Learned estimates of DFT results for real and hypothetical materials.

ordered Hf₀.₅Ti₀.₅Rh (Amm2, no. 38) by ML-r2SCAN -> daylight through a 10 nm film 21.4 %
Hf2Pt3Mn2 (C2/m) by ML-r2SCAN -> daylight through a 10 nm film 24.0 %
Al₃Ca₂Cu₄Rh₃Y₆ (P3m1, no. 156) by ML-r2SCAN -> daylight through a 10 nm film 31.5 %
Ir₂LaMg₁₂Pd₆Zn₃ (C2/m, no. 12) by ML-r2SCAN -> daylight through a 10 nm film 31.7 %